Calculated results with some random noise added

[approximate HSE06 hybrid DFT] α-Al2O3 (R-3c), Ca on Al's site next to Ti on Al's site: (1+/2+) thermodynamic transition level above the valence band edge = 0.36 eV